Machine-learning estimates, not calculations

ML-predicted HSE06 gives the Al$_{Ti}$-La$_{Ti}$ associate in anatase titanium dioxide a pairing energy (isolated defects minus complex) for (Al$_{Ti}$-La$_{Ti}$)$^{0}$ formed from Al$_{Ti}^{-}$ + La$_{Ti}^{+}$ of 0.81 eV. ML-estimated HSE06 gives Lu on Hf's site next to Y on Hf's site in HfO2 (Pca21) a pairing energy (isolated defects minus complex) for (Lu$_{Hf}$-Y$_{Hf}$)$^{0}$ formed from Lu$_{Hf}^{0}$ + Y$_{Hf}^{0}$ of 0.72 eV. estimated HSE06 predicts that a vacancy of Ga next to interstitial N in wurtzite GaN (P63mc) has a pairing energy (isolated defects minus complex) for (V$_{Ga}$-N$_{i}$)$^{2+}$ formed from V$_{Ga}^{+}$ + N$_{i}^{+}$ of 3.9 eV. ML-predicted HSE06 predicts that the Hf$_{In}$-O$_{P}$ associate in cubic indium phosphide (F$\bar{4}$3m) has a pairing energy (isolated defects minus complex) for (Hf$_{In}$-O$_{P}$)$^{+}$ formed from Hf$_{In}^{+}$ + O$_{P}^{0}$ of 0.26 eV. ML-estimated HSE06 predicts that the Cd$_{Sc}$-Mn$_{Sc}$ associate in C-type scandium oxide has a pairing energy (isolated defects minus complex) for neutral pair from neutral constituents of 1.27 eV. ML-predicted HSE06 gives the Sc$_{B}$-V$_{As}$ associate in cubic boron arsenide (F$\bar{4}$3m) a pairing energy (isolated defects minus complex) for (Sc$_{B}$-V$_{As}$)$^{+}$ formed from Sc$_{B}^{0}$ + V$_{As}^{+}$ of 1.68 eV. ML-estimated HSE06 predicts that Au on C's site next to P on C's site in 4H-SiC (P63mc) has a pairing energy (isolated defects minus complex) for neutral pair from neutral constituents of 2.16 eV. ML-HSE06 gives the Ta$_{Zr}$-Li$_{i}$ associate in monoclinic zirconia (P2$_1$/c) a pairing energy (isolated defects minus complex) for (Ta$_{Zr}$-Li$_{i}$)$^{2+}$ formed from Ta$_{Zr}^{+}$ + Li$_{i}^{+}$ of -0.09 eV. ML-HSE06 gives the S$_{O}$-V$_{Hf}$ associate in monoclinic HZO (Pc) (ordered alloy) a pairing energy (isolated defects minus complex) for (S$_{O}$-V$_{Hf}$)$^{0}$ formed from S$_{O}^{2+}$ + V$_{Hf}^{2-}$ of 5.44 eV. ML-predicted HSE06 predicts that the Ga$_{N}$-Re$_{Si}$ associate in β-silicon nitride (P6$_3$/m) has a pairing energy (isolated defects minus complex) for (Ga$_{N}$-Re$_{Si}$)$^{3-}$ formed from Ga$_{N}^{2-}$ + Re$_{Si}^{-}$ of 0.76 eV. ML-HSE06 gives interstitial Cu next to interstitial H in α-Al2O3 (R-3c) a pairing energy (isolated defects minus complex) for p-type limit, E$_F$ = E$_v$ of -0.96 eV. ML-HSE06 predicts that the Na$_{Ga}$-Si$_{Ga}$ associate in zinc-blende gallium arsenide has a pairing energy (isolated defects minus complex) for p-type limit, E$_F$ = E$_v$ of 0.39 eV. estimated HSE06 predicts that interstitial Li next to interstitial O in hexagonal La2O3 (P-3m1) has a pairing energy (isolated defects minus complex) for (Li$_{i}$-O$_{i}$)$^{2+}$ formed from Li$_{i}^{+}$ + O$_{i}^{+}$ of -0.02 eV. surrogate HSE06 gives O on N's site next to P on N's site in wurtzite AlN (P63mc) a pairing energy (isolated defects minus complex) for (O$_{N}$-P$_{N}$)$^{3+}$ formed from O$_{N}^{+}$ + P$_{N}^{2+}$ of -0.77 eV. ML-HSE06 gives Sr on Sn's site next to W on Sn's site in alpha-SnO (P4/nmm) a pairing energy (isolated defects minus complex) for p-type limit, E$_F$ = E$_v$ of 0.04 eV. ML-estimated HSE06 predicts that the C$_{B}$-Si$_{B}$ associate in c-boron nitride has a pairing energy (isolated defects minus complex) for (C$_{B}$-Si$_{B}$)$^{0}$ formed from C$_{B}^{-}$ + Si$_{B}^{+}$ of 1.43 eV. ML-predicted HSE06 gives Te on O's site next to interstitial C in ceria (CeO2) (Fm-3m) a pairing energy (isolated defects minus complex) for (Te$_{O}$-C$_{i}$)$^{2+}$ formed from Te$_{O}^{0}$ + C$_{i}^{2+}$ of 0.83 eV. ML-HSE06 predicts that Li on Zn's site next to interstitial Be in wurtzite ZnO (P63mc) has a pairing energy (isolated defects minus complex) for (Li$_{Zn}$-Be$_{i}$)$^{+}$ formed from Li$_{Zn}^{-}$ + Be$_{i}^{2+}$ of 1.87 eV. surrogate HSE06 predicts that the Au$_{C}$-N$_{C}$ associate in diamond (carbon) has a pairing energy (isolated defects minus complex) for (Au$_{C}$-N$_{C}$)$^{+}$ formed from Au$_{C}^{0}$ + N$_{C}^{+}$ of 2.51 eV. ML-HSE06 gives the Sb$_{Ge}$-Y$_{Ge}$ associate in rutile germanium dioxide a pairing energy (isolated defects minus complex) for neutral pair from neutral constituents of 3.59 eV. estimated HSE06 predicts that the Ti$_{Sn}$-Ti$_{Sn}$ associate in rutile tin dioxide (P4$_2$/mnm) has a pairing energy (isolated defects minus complex) for neutral pair from neutral constituents of 0.14 eV. surrogate HSE06 predicts that the O$_{Ge}$-O$_{Ge}$ associate in zinc-blende SiGe (ordered alloy) has a pairing energy (isolated defects minus complex) for (O$_{Ge}$-O$_{Ge}$)$^{-}$ formed from O$_{Ge}^{-}$ + O$_{Ge}^{0}$ of 1.48 eV. ML-estimated HSE06 gives the C$_{Te}$-Ta$_{Zn}$ associate in sphalerite zinc telluride a pairing energy (isolated defects minus complex) for neutral pair from neutral constituents of 2.11 eV. ML-estimated HSE06 predicts that the Mg$_{Si}$-Zn$_{Si}$ associate in α-quartz silica has a pairing energy (isolated defects minus complex) for neutral pair from neutral constituents of 2.96 eV.